# Surrogate-model predictions for real and hypothetical materials (not simulated directly)

CaRuSiSe5(0 1 0) in Pc, monoclinic by ML-r2SCAN+rVV10 -> surface energy 0.6 J/m²
Mn3Ga4(1 0 0) in Cmcm, orthorhombic by ML-r²SCAN -> surface energy 1.2 J/m²
Zr6FeSe2(10-10) in P-62m, hexagonal by ML-r²SCAN -> surface energy 1.3 J/m²
InGaBr3(1 0 -1) in Pc, monoclinic by ML-r²SCAN -> surface energy 0.1 J/m²
KLiMnTe2(1 0 3) in I-4m2, tetragonal by ML-r²SCAN -> surface energy 0.3 J/m²
FeMo3 in P63/mmc, (10-11) surface by ML-r²SCAN -> surface energy 3.1 J/m²
LiSc3Pt2Ga2(01-12) in P3m1, trigonal by ML-r²SCAN -> surface energy 1.4 J/m²
La2AlIn in P-43m, (210) surface by ML-r²SCAN -> surface energy 0.9 J/m²
Pr2MgMn6Al3Ge8(0 1 0) in Cmc2_1, orthorhombic by ML-r²SCAN -> surface energy 1.1 J/m²
Mg2Zn3Cd10Se15(0 1 1) in Pccm, orthorhombic by ML-r2SCAN+rVV10 -> surface energy 0.5 J/m²
VCu(0 0 1) in P4/mmm, tetragonal by ML-r²SCAN -> surface energy 2.3 J/m²
Ti6V3Cu3Pb2O10(1 1 2) in P-4m2, tetragonal by ML-r²SCAN -> surface energy 1.2 J/m²